Rough figures, taken from calculations and perturbed at random.

Approximate r²SCAN+rVV10 with HSE06 band edges puts the valence-band edge of HfS2 above that of CdCl2 for the cadmium chloride/hafnium disulfide vdW heterojunction (remark: this method failed a lab check: barrier for holes) at about 2.1 eV.
The formation energy of a vacancy for migration of the Zr_Rh–V_Rh pair in fcc rhodium, according to approximate r2SCAN, is 2.37 eV.
Applied to Se substituting for As or P at the In0.5Ga0.5P/GaAs(001) interface (2D concentration of 1.56×10¹⁴ atoms per cm²), approximate HSE06 gives the energy of segregation to the interface from within In0.5Ga0.5P as about 0.0 eV.
If you need the φBn for a tin(110) (I41/amd)/tellurium trioxide (0001) (R-3c) stack (remark: this method failed a lab check: a barrier's change between two metals on one substrate), approximate r²SCAN+rVV10 with HSE06 band edges gives about -0.2 eV.
In the approximate r²SCAN+rVV10 with HSE06 band edges description of zinc selenide (110) (F-43m) on top of copper gallium oxide (01-12) (R-3m), the conduction-band edge of ZnSe above that of CuGaO2 is about 0.0 eV.
For a system consisting of N on O's site next to N on O's site in hexagonal La2O3 (P-3m1) (remark: a level of N_O–N_O may be missing), the approximate HSE06 complex binding energy for neutral defects (positive if bound) is 0.3 eV.
System: Bi_Ge or Bi_Si at the Si0.5Ge0.5/Si(110) interface (2D concentration of 1.19×10¹⁴ atoms per cm²) (remark: the alloy is an ordered stand-in); functional: approximate HSE06; partitioning energy (bulk Si0.5Ge0.5 minus bulk Si): about 0.14 eV.
In approximate HSE06 + spin-orbit coupling, the valence-band edge of GaAs above that of In0.375Ga0.625As0.25P0.75 associated with a gallium arsenide/In0.375Ga0.625As0.25P0.75 heterostructure (substrate: GaAs(001)) is 0.42 eV.
What does approximate r²SCAN+rVV10 with HSE06 band edges give for the valence-band edge of MoSi2N4 above that of MgBr2 of the magnesium bromide/MoSi2N4 vdW heterojunction (remark: this method failed a lab check: barrier for holes)? 2.1 eV.
With approximate r2SCAN, the solute–vacancy pair binding energy (negative = repulsive) for migration of the In_Pt–V_Pt pair in fcc platinum is 0.11 eV.
For the WTeSe/MoxW1−xTe2 (x = 0.5) vdW heterojunction, approximate r²SCAN+rVV10 with HSE06 band edges gives the conduction-band edge of WTeSe above that of Mo0.5W0.5Te2 as about -0.1 eV.
For the complex binding energy for neutral defects (positive if bound) of a defect pair of a strontium-on-zirconium substitution and a calcium-on-zirconium substitution (Sr_Zr–Ca_Zr) in baddeleyite (zirconia) (remark: the host may rearrange around Ca_Zr–Sr_Zr(0); the host may rearrange around Ca_Zr(0); the host may rearrange around Sr_Zr(0)), approximate HSE06 yields 1.05 eV.
In this work, the conduction-band edge of Zn2SnO4 above that of BAs for zinc orthostannate (010) (Imma) [spinel (110)] on top of boron arsenide (110) (F-43m) at the approximate r²SCAN+rVV10 with HSE06 band edges level is about -1.16 eV.
Density functional theory with approximate PBE0 puts the (0/−1) CTL above the VBM for a defect pair of a vacancy on the oxygen sublattice and a strontium-on-hafnium substitution (V_O–Sr_Hf) in HZO (HfZrO4) (Pc, ordered alloy phase) at about 4.7 eV.
Checked the approximate HSE06 complex binding energy for V_O (q = +2) + V_Zr (q = +1) ⇌ (V_O–V_Zr) (q = +3) (positive if bound) for a zirconium–oxygen divacancy (V_Zr–V_O) in zircon-type ZrSiO4 (remark: the host may rearrange around v_O–v_Zr(+3); v_O–v_Zr(+3) may not be converged; the host may rearrange around v_Zr(+1); a lower state of v_Zr(+1) may be missing) and got 1.67 eV.
Q: What is the approximate r2SCAN energy barrier for three-dimensional migration for interstitial sodium diffusion in zincblende zinc telluride (singly positive)? A: 0.67 eV.
